Surrogate-model predictions

crystal, case, method, migration barrier [eV]
monoclinic hafnia, "Al diffusing interstitially, charge state +1", ML-estimated r²SCAN, 2.54